compound  space group  theory  Debye characteristic temperature [K]
Ti4MoC5  R-3m  ML-DFT-r2SCAN  914
MgPt6Bi  #123  ML-DFT-r2SCAN  242
Y2Co4SiRh8  #139  ML-DFT-r2SCAN  363
HfZr6In  #123  ML-DFT-r2SCAN  273
SrSn3Br8  R-3m  ML-r2SCAN+rVV10  131
Au3VTe4  #215  ML-r2SCAN+rVV10  151
Ca2Ir2Ge  #15  ML-DFT-r2SCAN  266
BaMo(VO4)2  #2  ML-r2SCAN+U  364
MgCuSnPd  #99  ML-DFT-r2SCAN  243
Ta3Al3CoRu  #225  ML-DFT-r2SCAN  428
ZrTaAu4  #216  ML-DFT-r2SCAN  245
Pt4RhRu  #97  ML-DFT-r2SCAN  331
Sr2Hf4H6PdO9  #156  ML-DFT-r2SCAN  427
KCa2Ni2Ru4P6  #139  ML-DFT-r2SCAN  392
Hf3Mn3Te2Se10  P3m1  ML-r2SCAN+rVV10  187
HfMnAl2  #99  ML-DFT-r2SCAN  397